Task: estimate the ML-HSE06+SOC result for In0.3125Ga0.6875As/Al0.375Ga0.625As, strained to InP (001) (remark: this method failed a lab check).
Answer: Ec(Al0.375Ga0.625As) - Ec(In0.3125Ga0.6875As) 0.54 eV

Task: estimate the ML-HSE06+SOC result for Al0.4375Ga0.5625As/InAs0.875Sb0.125, strained to GaAs (001) (remark: this method failed a lab check).
Answer: Ec(InAs0.875Sb0.125) - Ec(Al0.4375Ga0.5625As) -0.95 eV

Task: estimate the ML-HSE06+SOC result for Al0.6875Ga0.3125As/In0.25Al0.75As0.5625Sb0.4375, strained to GaAs (110) (remark: this method failed a lab check).
Answer: Ec(In0.25Al0.75As0.5625Sb0.4375) - Ec(Al0.6875Ga0.3125As) -0.33 eV

Task: estimate the ML-HSE06+SOC result for In0.1875Ga0.8125As/InAs on GaAs(001) (remark: this method failed a lab check).
Answer: Ec(InAs) - Ec(In0.1875Ga0.8125As) -0.40 eV

Task: estimate the ML-HSE06+SOC result for In0.5Ga0.5As/In0.1875Al0.25Ga0.5625As0.3125Sb0.6875, strained to GaAs (001) (remark: this method failed a lab check).
Answer: Ec(In0.1875Al0.25Ga0.5625As0.3125Sb0.6875) - Ec(In0.5Ga0.5As) 0.53 eV

Task: estimate the ML-HSE06+SOC result for In0.3125Al0.6875P/Zn0.8125Mg0.1875S0.25Se0.75, strained to AlAs0.4375P0.5625 (001) (remark: this method failed a lab check).
Answer: Ec(Zn0.8125Mg0.1875S0.25Se0.75) - Ec(In0.3125Al0.6875P) 0.08 eV

Q: What does ML-HSE06+SOC give for Si0.03125Ge0.96875/ZnSe, strained to Si0.03125Ge0.96875 (110) (remark: this method failed a lab check)?
A: The Ec(ZnSe) - Ec(Si0.03125Ge0.96875) is 0.05 eV.

Q: What does ML-HSE06+SOC give for Zn0.4375Cd0.5625Se/InAs on InP(001) (remark: this method failed a lab check)?
A: The Ec(InAs) - Ec(Zn0.4375Cd0.5625Se) is -0.41 eV.

Q: What does ML-HSE06+SOC give for In0.125Al0.875P/GaP on GaAs0.0625P0.9375(001) (remark: this method failed a lab check)?
A: The Ec(GaP) - Ec(In0.125Al0.875P) is 0.52 eV.

Q: What does ML-HSE06+SOC give for In0.125Al0.875P/In0.0625Al0.3125Ga0.625P, strained to Al0.875Ga0.125As (001) (remark: this method failed a lab check)?
A: The Ec(In0.0625Al0.3125Ga0.625P) - Ec(In0.125Al0.875P) is 0.19 eV.

Task: estimate the ML-HSE06+SOC result for In0.75Ga0.25As/Zn0.8125Mg0.1875S0.4375Se0.5625 on GaAs(110) (remark: this method failed a lab check).
Answer: Ec(Zn0.8125Mg0.1875S0.4375Se0.5625) - Ec(In0.75Ga0.25As) 0.60 eV

Q: What does ML-HSE06+SOC give for Cd0.25Mg0.75S0.375Se0.3125Te0.3125/AlAs0.5Sb0.5, strained to GaAs (001) (remark: this method failed a lab check)?
A: The Ec(AlAs0.5Sb0.5) - Ec(Cd0.25Mg0.75S0.375Se0.3125Te0.3125) is 0.09 eV.

Task: estimate the ML-HSE06+SOC result for AlAs0.625P0.375/In0.25Al0.5Ga0.25As0.875P0.125, strained to GaAs (110) (remark: this method failed a lab check).
Answer: Ec(In0.25Al0.5Ga0.25As0.875P0.125) - Ec(AlAs0.625P0.375) 0.23 eV

Q: What does ML-HSE06+SOC give for In0.625Al0.375As0.75Sb0.25/Al0.125Ga0.875As0.0625Sb0.9375, strained to GaP0.125Sb0.875 (001) (remark: this method failed a lab check)?
A: The Ec(Al0.125Ga0.875As0.0625Sb0.9375) - Ec(In0.625Al0.375As0.75Sb0.25) is 0.45 eV.

Task: estimate the ML-HSE06+SOC result for Al0.6875Ga0.3125As0.1875Sb0.8125/Al0.625Ga0.375As0.1875Sb0.8125, strained to InAs (001) (remark: this method failed a lab check).
Answer: Ec(Al0.625Ga0.375As0.1875Sb0.8125) - Ec(Al0.6875Ga0.3125As0.1875Sb0.8125) -0.01 eV

Q: What does ML-HSE06+SOC give for Al0.3125Ga0.6875N/Al0.5In0.5N, strained to Al0.1875Ga0.8125N (10−10) (remark: this method failed a lab check)?
A: The Ec(Al0.5In0.5N) - Ec(Al0.3125Ga0.6875N) is -0.90 eV.